MgRhP [P213] by ML-r2SCAN meta-GGA -> phonon-limited resistivity at 300 K 55 μΩ cm
amorphous Bi80Sb20 oxide by ML-r2SCAN meta-GGA (remark: a learned potential made the glass) -> static dielectric constant 24.5
SrSi on a ZnO(10-10) substrate by ML-r2SCAN with HSE06 band edges (remark: this method failed a lab check) -> electron barrier -0.37 eV
(1 0 0) Sn7TiO16 surface [C2] by ML-r2SCAN meta-GGA -> ionization energy 7.74 eV
VSn15P31Au16As [P1] by ML-r2SCAN meta-GGA -> formation energy -0.06 eV per atom
Ce2LaNa3Se6 [P-1] by ML-r2SCAN+rVV10 -> mean lattice thermal conductivity with one isotope of each element at 300 K by the Boltzmann equation in r2SCAN 2.22 W/(m K)
S in Ni at 450 K by ML-r2SCAN meta-GGA -> free energy of segregation to grain boundaries -1.27 eV
ScSb(100)/rhombohedral MoS2(0001) by ML-r2SCAN+rVV10 with HSE06 band edges (remark: this method failed a lab check) -> electron barrier 0.32 eV
a-SnO2-ZrO2-Y2O3 (molar ratio 83.1:14.4:2.6) by ML-r2SCAN+rVV10 (remark: a learned potential made the glass) -> density 6.34 g/cm³
ScNiSi on BeTe(001) by ML-r2SCAN meta-GGA -> interface energy 0.38 J/m²
Im-3m Na(111) on Cmm2 V2MoO8(010) by ML-r2SCAN+rVV10 (remark: this method failed a lab check) -> work of separation 2.49 J/m²
La3CdIn4PO10 [P-1] by ML-HSE06 hybrid DFT -> electronic permittivity 4.83
R-3 BaSnF6(10-10) on Pnma SrCO3(100) by ML-r2SCAN+rVV10 with HSE06 band edges -> valence offset (film less substrate) -3.68 eV
Lu2YO4HSe [R-3m] by ML-r2SCAN meta-GGA -> electron effective mass 0.87 electron masses
NiAl(110)/CuInO2(01-12) interface by ML-r2SCAN+rVV10 (remark: this method failed a lab check) -> work of separation 1.61 J/m²
RuNa2TeO6 [R3], N_O defect, growth conditions giving the lowest defect formation energy by ML-r2SCAN with HSE06 band edges (remark: further charges may be stable) -> formation energy with Fermi level in mid gap 3.27 eV
AgP2 [C2/c], O_P defect, growth conditions giving the lowest defect formation energy by ML-r2SCAN with HSE06 band edges (remark: further charges may be stable) -> formation energy with Fermi level in mid gap 2.10 eV
ScCu2Ga on a BeTe(001) substrate by ML-r2SCAN meta-GGA -> interface energy -0.03 J/m²
Ga2Zn2O5 [P6_3/mmc] by ML-HSE06 hybrid DFT -> predicted band gap 2.95 eV
HfSn on a GaSb(001) substrate by ML-r2SCAN meta-GGA -> interface energy 0.48 J/m²
ordered Sr0.8Ca0.2S [I4/mmm], temperature: 300 by ML-r2SCAN+rVV10 -> mean lattice thermal conductivity with one isotope of each element at 300 K by the Boltzmann equation in r2SCAN 9.4 W/(m K)
Al2InAs3 [I-4m2] by ML-r2SCAN+rVV10 -> shear modulus 38.0 GPa
Cs3Sr2PuO6 [P-1] by ML-HSE06 with spin-orbit coupling -> predicted band gap 3.07 eV
film of TiN(001) on LiTaO3(11−20) (lithium niobate type) by ML-r2SCAN+rVV10 with HSE06 band edges -> electron barrier 0.94 eV